Estimated by a model fitted to DFT

| Formula | Method | Remark | Ideal work of separation (W_sep) [J/m^2] |
|---|---|---|---|
| P-6m2 WC(11-20) on R-3c Ti2O3(0001) | ML-r2SCAN+rVV10 | - | 3.03 |
| hexagonal Hf5Al3N (0001)/rhombohedral NaInSe2 (01-12) stack | ML-r2SCAN+rVV10 | this method failed a lab check: work of separation | 2.2 |